Estimated by a model fitted to DFT

We ran ML-predicted HSE06 on the nearest-neighbour configuration of W at a site normally held by Zr and the Ga-on-Zr substitution in monoclinic ZrO2 and found that its binding energy for Ga_Zr(-1) + W_Zr(-1) + e⁻ → Ga_Zr–W_Zr(-3) is 0.01 eV.

When a complex of an extra Li atom between lattice sites and a single Si atom replacing O at nearest-neighbour separation in monoclinic HfO2 is calculated with ML-estimated HSE06 (remark: shallow levels aren't counted), the (+3/+1) level measured from the valence band maximum is 2.67 eV.

When a S_C substitution paired with an O_i interstitial in 3C-SiC is calculated with ML-HSE06 (remark: shallow levels aren't counted), the thermodynamic +2/0 level above the valence band is 2.11 eV.